## Na6Te7Pt3 [No. 12]
ML-r²SCAN+rVV10 results
estimated Eg: 0.38 eV

## Pr2Hf16Sc14Cr3Au32N [No. 12]
ML-r²SCAN results
remark: 4f levels left out
estimated Eg: 0.00 eV

## ordered HgSnSb1.5P0.5 [No. 5]
ML-r²SCAN+rVV10 results
estimated Eg: 0.00 eV

## Mg2Ti4Cr4N11 [No. 38]
ML-r²SCAN results
estimated Eg: 0.00 eV